Co₂P₆Sr₅Zn₂ (P3̄m1, trigonal) by ML-r²SCAN+rVV10 -> mean acoustic wave velocity 3.5 km s⁻¹
Mn₃Te₄ (Fd3̄m, cubic) by ML-r²SCAN -> mean acoustic wave velocity 1.6 km s⁻¹